Rough figures, taken from calculations and perturbed at random.

For Zn substituting for Al or Ga at the Al0.5Ga0.5As/GaAs(001) interface (1.56×10¹⁴ per cm²), we find the approximate DFT-HSE06 segregation energy from bulk Al0.5Ga0.5As to be about -0.2 eV.
For the Ge/Si(001) heterostructure with an interfacial Ge or Si atom replaced by Pb (1.69×10¹⁴ per cm²), approximate DFT-HSE06 gives the energy change on moving the impurity from bulk silicon to the interface as -0.1 eV.
In approximate DFT-HSE06, the segregation energy from bulk Al0.25Ga0.75As associated with Fe substituting for Al or Ga at the Al0.25Ga0.75As/GaAs(001) interface (1.56×10¹⁴ per cm²) is about 0.0 eV.
The approximate DFT-HSE06 data give the segregation energy from bulk GaAs for F_i at the In0.5Ga0.5P/GaAs(001) heterointerface (1.56×10¹⁴ per cm²) as -0.32 eV.
Modelling Mg substituting for Ga or In at the In0.5Ga0.5As/InP(001) interface (0.72×10¹⁴ per cm²) with approximate DFT-r2SCAN, one finds that the segregation energy from bulk In0.5Ga0.5As is about 0.13 eV.
